Estimated by a model fitted to DFT

rhombohedral LaAlO3 in R-3c, rhombohedral, (Ni_i + As_La) complex; ML-estimated hybrid DFT (HSE06); binding energy of the complex (energy cost of separating the pair) for As_La⁻¹ + Ni_i⁰ → (As_La-Ni_i)⁻¹ 1.96 eV
zinc-blende GaAs in F-43m, cubic, (Lu_Ga + La_Ga) complex; ML-predicted hybrid DFT (HSE06); binding energy of the complex (energy cost of separating the pair) for neutral pair from neutral constituents -0.04 eV
InGaZnO4 in P2/m, Hf on In's site next to Ti on Ga's site, an ordered alloy; ML-estimated hybrid DFT (HSE06); binding energy of the complex (energy cost of separating the pair) for EF at midgap -0.12 eV
C in Fd-3m, vanadium (V, which isn't a vacancy) on C's site next to interstitial O; ML-predicted hybrid DFT (HSE06); binding energy of the complex (energy cost of separating the pair) for EF at the VBM 1.95 eV
zinc-blende SiC, (K_i + Pd_C) complex; estimated hybrid DFT (HSE06); binding energy of the complex (energy cost of separating the pair) for Pd_C⁰ + K_i⁺¹ → (Pd_C-K_i)⁺¹ 0.46 eV
beta-Si3N4, (S_N + Ge_Si) complex; surrogate hybrid DFT (HSE06); binding energy of the complex (energy cost of separating the pair) for Ge_Si⁰ + S_N⁻¹ → (Ge_Si-S_N)⁻¹ 2.02 eV
α-quartz SiO2, (Te_O + Te_O) complex; ML-predicted hybrid DFT (HSE06); binding energy of the complex (energy cost of separating the pair) for Te_O⁻¹ + Te_O⁰ → (Te_O-Te_O)⁻¹ 0.99 eV
monoclinic ZrO2, pair made of a vanadium interstitial defect and Nb replacing Zr; surrogate hybrid DFT (HSE06); binding energy of the complex (energy cost of separating the pair) for neutral pair from neutral constituents 0.59 eV
molybdenite (MoS2) in P6_3/mmc, hexagonal, (S_i + V_Mo) complex; ML-predicted hybrid DFT (HSE06); binding energy of the complex (energy cost of separating the pair) for V_Mo⁻¹ + S_i⁰ → (V_Mo-S_i)⁻¹ 2.51 eV
bixbyite In2O3 in Ia-3, Al on In's site next to Be on In's site; ML-estimated hybrid DFT (HSE06); binding energy of the complex (energy cost of separating the pair) for EF at midgap -0.01 eV
wurtzite ZnO, (P_Zn + Ni_Zn) complex; ML-predicted hybrid DFT (HSE06); binding energy of the complex (energy cost of separating the pair) for Ni_Zn⁰ + P_Zn⁺¹ → (Ni_Zn-P_Zn)⁺¹ 0.27 eV
alpha-quartz GeO2 in P3_121, trigonal, (Li_i + Be_i) complex; estimated hybrid DFT (HSE06); binding energy of the complex (energy cost of separating the pair) for neutral pair from neutral constituents 1.73 eV
h-BN in P6_3/mmc, hexagonal, (Fe_i + W_B) complex; surrogate hybrid DFT (HSE06); binding energy of the complex (energy cost of separating the pair) for W_B⁻¹ + Fe_i⁰ → (W_B-Fe_i)⁻¹ 2.5 eV
cubic CaF2, (V_F + Ti_Ca) complex; ML-hybrid DFT (HSE06); binding energy of the complex (energy cost of separating the pair) for EF at the CBM 0.19 eV
N2 O1 Si2 in Cmc2_1, orthorhombic, (Ge_Si + C_N) complex; ML-hybrid DFT (HSE06); binding energy of the complex (energy cost of separating the pair) for C_N⁻¹ + Ge_Si⁰ → (C_N-Ge_Si)⁻¹ 0.35 eV
ordered Hf0.5Zr0.5O2 in Pc, monoclinic, (C_O + Be_Zr) complex, long-range-ordered alloy; ML-predicted hybrid DFT (HSE06); binding energy of the complex (energy cost of separating the pair) for Be_Zr⁻² + C_O⁺⁶ → (Be_Zr-C_O)⁺⁴ 4.8 eV
rock-salt MgO, (Na_i + B_Mg) complex; ML-hybrid DFT (HSE06); binding energy of the complex (energy cost of separating the pair) for B_Mg⁻² + Na_i⁺¹ + e⁻ → (B_Mg-Na_i)⁻² 1.92 eV
m-HfO2, (Hf_i + In_Hf) complex; ML-hybrid DFT (HSE06); binding energy of the complex (energy cost of separating the pair) for In_Hf⁻¹ + Hf_i⁺² → (In_Hf-Hf_i)⁺¹ 1.01 eV
wurtzite GaN, (Ga_i + F_N) complex; ML-hybrid DFT (HSE06); binding energy of the complex (energy cost of separating the pair) for EF at midgap -0.5 eV
α-Al2O3 in R-3c, Fe on Al's site next to a vacancy of O; surrogate hybrid DFT (HSE06); binding energy of the complex (energy cost of separating the pair) for Fe_Al⁰ + V_O⁺¹ → (Fe_Al-V_O)⁺¹ 1.35 eV
wurtzite AlN, (Zn_Al + C_Al) complex; ML-predicted hybrid DFT (HSE06); binding energy of the complex (energy cost of separating the pair) for C_Al⁻² + Zn_Al⁻¹ → (C_Al-Zn_Al)⁻³ -0.36 eV
c-Si, (W_Si + P_Si) complex; surrogate hybrid DFT (HSE06); binding energy of the complex (energy cost of separating the pair) for P_Si⁺¹ + W_Si⁰ + e⁻ → (P_Si-W_Si)⁰ 0.7 eV
CuAu-I ordered In0.5Ga0.5As, (Si_As + Cu_Ga) complex, long-range-ordered alloy; ML-estimated hybrid DFT (HSE06); binding energy of the complex (energy cost of separating the pair) for Cu_Ga⁻¹ + Si_As⁻¹ → (Cu_Ga-Si_As)⁻² -0.11 eV
zinc-blende GaP, (N_P + La_Ga) complex; ML-estimated hybrid DFT (HSE06); binding energy of the complex (energy cost of separating the pair) for neutral pair from neutral constituents 0.68 eV